Estimated by a model fitted to DFT

Q: What does ML-estimated r2SCAN+rVV10 give for Pt(111) on CaTiO₃(100) (orthorhombic perovskite type) (remark: this method failed a lab check: a work of adhesion's change between two substrates)?
A: The work of separation is 1.11 J m-2.

Q: What does ML-estimated r2SCAN+rVV10 give for Pmmn Cu3Al(100) on Im-3m Na(111)?
A: The work of separation is 1.24 J m-2.

Q: What does ML-estimated r2SCAN+rVV10 give for Fe₃C(110) on MgV₂O₆(001) (remark: this method failed a lab check: work of separation)?
A: The work of separation is 1.61 J m-2.

Task: estimate the ML-estimated r2SCAN+rVV10 result for MoN(101̄0) on SrHg(110).
Answer: work of separation 2.25 J m-2

Task: estimate the ML-estimated r2SCAN+rVV10 result for PtP₂(110) on tetragonal BaTiO₃(110).
Answer: work of separation 1.37 J m-2

Task: estimate the ML-estimated r2SCAN+rVV10 result for Pmn21 WTe2(001) on Pn-3m Cu2O(111) (remark: this method failed a lab check: work of separation).
Answer: work of separation 0.54 J m-2

Q: What does ML-estimated r2SCAN+rVV10 give for NiB(010) on CaPdF₆(112̄0) (remark: this method failed a lab check: work of separation)?
A: The work of separation is 1.1 J m-2.

Task: estimate the ML-estimated r2SCAN+rVV10 result for Im-3m W(111) on P42/mnm IrO2(100).
Answer: work of separation 4.36 J m-2

Q: What does ML-estimated r2SCAN+rVV10 give for tetragonal YSi₂(103) on TiTc(100)?
A: The work of separation is 4.35 J m-2.

Q: What does ML-estimated r2SCAN+rVV10 give for Pt(111) on Ti₆O(0001)?
A: The work of separation is 6.52 J m-2.

Q: What does ML-estimated r2SCAN+rVV10 give for ZnSnF₆(011̄2) on LaFeO₃(110)?
A: The work of separation is 1.08 J m-2.

Q: What does ML-estimated r2SCAN+rVV10 give for V(100) on BaZnOS(110) (remark: this method failed a lab check: work of separation)?
A: The work of separation is 2.87 J m-2.

Task: estimate the ML-estimated r2SCAN+rVV10 result for HoRh(100) on Ta₃Al₂C(110).
Answer: work of separation 4.69 J m-2

Q: What does ML-estimated r2SCAN+rVV10 give for PtTe(0001) on tetragonal ZrO₂(001) (remark: this method failed a lab check: work of separation)?
A: The work of separation is 0.38 J m-2.

Q: What does ML-estimated r2SCAN+rVV10 give for Pm-3m YbIn(110) on Pnma NiSi(111)?
A: The work of separation is 2.71 J m-2.

Q: What does ML-estimated r2SCAN+rVV10 give for LiZn(100) on NiSi(111)?
A: The work of separation is 2.63 J m-2.

Q: What does ML-estimated r2SCAN+rVV10 give for CsAu(110) on Cu₂CdGeTe₄(110)?
A: The work of separation is 0.73 J m-2.

Task: estimate the ML-estimated r2SCAN+rVV10 result for Cmcm YSi(001) on P63/mmc Tc(10-11).
Answer: work of separation 3.41 J m-2

Task: estimate the ML-estimated r2SCAN+rVV10 result for Zr₂InN(101̄0) on Ta(110).
Answer: work of separation 2.13 J m-2

Task: estimate the ML-estimated r2SCAN+rVV10 result for Dy(0001) on RbHoSe₂(101̄4) (remark: this method failed a lab check: work of separation).
Answer: work of separation 1.18 J m-2

Q: What does ML-estimated r2SCAN+rVV10 give for Al(111) on NiF₂(100) (remark: this method failed a lab check: work of separation)?
A: The work of separation is 0.57 J m-2.

Q: What does ML-estimated r2SCAN+rVV10 give for LiGa(100) on Ru(101̄0)?
A: The work of separation is 3.36 J m-2.

Q: What does ML-estimated r2SCAN+rVV10 give for ThRh₃(110) on PdAs₂(100)?
A: The work of separation is 3.32 J m-2.

Q: What does ML-estimated r2SCAN+rVV10 give for K(110) on SrMoO₄(001) (scheelite type) (remark: this method failed a lab check: a work of adhesion's change between two substrates)?
A: The work of separation is 0.52 J m-2.

Task: estimate the ML-estimated r2SCAN+rVV10 result for RuAl(110) on BeAl2O4(100) (olivine structure) (remark: this method failed a lab check: a work of adhesion's change between two substrates).
Answer: work of separation 1.55 J m-2

Q: What does ML-estimated r2SCAN+rVV10 give for PdCoO₂(0001) on ZnO(101̄0) (remark: this method failed a lab check: work of separation)?
A: The work of separation is 2.38 J m-2.

Task: estimate the ML-estimated r2SCAN+rVV10 result for Immm K2PtS2(011) on I4/mmm Bi2O2Te(101).
Answer: work of separation 0.47 J m-2

Task: estimate the ML-estimated r2SCAN+rVV10 result for Fm-3m Ir2P(111) on P-3m1 La2O2S(0001) (remark: this method failed a lab check: work of separation).
Answer: work of separation 1.64 J m-2

Q: What does ML-estimated r2SCAN+rVV10 give for Fd-3m LaPt2(111) on P-3m1 SrZn2As2(0001) (remark: this method failed a lab check: work of separation)?
A: The work of separation is 2.02 J m-2.

Q: What does ML-estimated r2SCAN+rVV10 give for Bi₂Ru₂O₇(100) on NbTe₂(101̄)?
A: The work of separation is 0.57 J m-2.

Task: estimate the ML-estimated r2SCAN+rVV10 result for Pbcn W2C(101) on Cmcm DyCl3(010) (remark: this method failed a lab check: work of separation).
Answer: work of separation 1.08 J m-2

Task: estimate the ML-estimated r2SCAN+rVV10 result for Y₂C(101̄4) on La₂SiO₅(100) (remark: this method failed a lab check: work of separation).
Answer: work of separation 1.46 J m-2